Neural-network predictions for real and hypothetical materials (not calculations)

Calculations on BaSeF6 in R-3 with ML-r²SCAN yield a hole effective mass m_p* of 4.2 m_e. With ML-HSE06 + spin-orbit coupling, we obtain for In0.125Al0.5625Ga0.3125As0.9375P0.0625/AlAs0.8125P0.1875 on GaAs(001) (remark: this method failed a lab check) a conduction band discontinuity ΔE_c (positive if higher in the second layer) of -0.29 eV. Calculations on Ga7MnLaCa in Pmmm with ML-r²SCAN yield a shear elastic modulus of 41.3 GPa. Calculations on the (201) surface of Dy2Ir2O in P4/mbm with ML-r²SCAN yield an E_surf of 1.38 J/m2.